Approximate values from a learned model for known or invented materials (not first-principles results).

With ML-r2SCAN, we obtain for the (001) surface of Ca4CSb2 [I4/mmm] a work function of 3.48 eV.
With ML-r2SCAN+rVV10, we obtain for Tl2LaNpS4 (thallium lanthanum neptunium sulfide) [Cm] a mean electron mass of 2.13 electron masses.
Calculations on a-ZrO2 covered by crystalline W3CdTa4, with 2 interfacial O atoms per nm² with ML-r2SCAN (remark: a learned potential made the glass; this method failed a lab check) yield an effective work function of 3.86 eV.
With ML-r2SCAN, we obtain for N0.75B0.14Hf0.11 glass (remark: a learned potential made the glass) a formation energy of -0.93 eV/atom.
With ML-r2SCAN+U+rVV10, we obtain for Cr7RhCl21F3 [P42nm] (300 K) an isotopically pure lattice thermal conductivity of 2.70 W/(m K).
Calculations on a neutral S vacancy in In3PS4 [I-43m] (S-rich) with ML-r2SCAN yield a defect formation energy of 1.63 eV.
With ML-r2SCAN+rVV10 with HSE06 band edges, we obtain for a Mg_Zn center in Zn3TeSe2 [Cc] (in the growth regime where the defect forms most readily) (remark: further charges may be stable) a formation energy with Fermi level in mid gap of 0.17 eV.
Calculations on a neutral V_In center in In-Pd-Ga compound In4Pd3Ga [R-3m] (In-rich conditions) with ML-r2SCAN yield a defect formation energy of 0.59 eV.
With ML-r2SCAN, we obtain for Tb3ReS7 (terbium rhenium sulfide) [Amm2] (300 K) an isotopically pure lattice thermal conductivity of 1.94 W/(m K).
With ML-r2SCAN with HSE06 band edges, we obtain for Pd3Sn on a F-terminated diamond(001) substrate (remark: this method failed a lab check) an electron barrier of 1.49 eV.
With ML-r2SCAN and HSE06, we obtain for manganese monoselenide [I41/acd] an electronic permittivity of 5.86.
Calculations on the junction between Ga0.4375Al0.5625Sb and AlSb0.6875As0.3125, strained to In0.875Al0.125As (001) with ML-HSE06 + SOC (remark: this method failed a lab check) yield an electron barrier from the first layer into the second of -0.13 eV.